The following values are all machine-learning estimates of the named functional's results, rather than calculations or measurements. Some random noise has been added.

For the interfacial work of separation (both surfaces relaxed, impurity retained by the one that binds it more strongly) for the In(101)-on-Mo-terminated Mo₂B(001) (CuAl2 type) interface carrying 1.4e15 atoms/cm² of boron (remark: this method has passed no lab check, and failed one on pairs that react), the estimated r²SCAN+rVV10 value is 1.7 J/m².
If you need the segregation energy (best interface site versus semiconductor bulk, negative values favour pile-up) for the Re (hcp)/Ge(100) interface with a single tin atom replacing Ge (remark: an idealized interface), estimated r²SCAN gives -0.2 eV.
Modelling a single chlorine interstitial added to a dopant-vacancy complex of composition BV in diamond cubic Si (Fd-3m) with estimated HSE06, one finds that the neutral-interstitial binding energy is 4.4 eV.
The work of separation after relaxation that estimated r²SCAN+rVV10 assigns to TiN(001) on La-terminated La₂SiO₅(010) (X1 oxyorthosilicate type) with 8.1 fluorine atoms per square nanometre where the two meet (remark: this method failed a lab check: a work of adhesion's change between two substrates) is 1.8 J/m².
The estimated r²SCAN interfacial work of separation (both surfaces relaxed, impurity retained by the one that binds it more strongly) for La₂O₃(0001) (A-type sesquioxide type) covered first with aluminum at 0.80 monolayer coverage and then with Mo(110) (remark: not checked against measurements) is 1.36 J/m².
For a vacancy decorated with three Zn and one Ga on adjacent substitutional sites in diamond cubic Si (Fd-3m), the vacancy-dopant cluster binding energy (amount by which the neutral cluster lies below all its isolated neutral parts) expected from estimated HSE06 is 6.7 eV.
Note that the estimated HSE06 pair binding energy for neutral pair from neutral constituents (positive if bound) for H replacing Ge next to Bi replacing Si (H_{Ge}–Bi_{Si}) in zincblende Si0.5Ge0.5 (ordered alloy) is 2.4 eV.
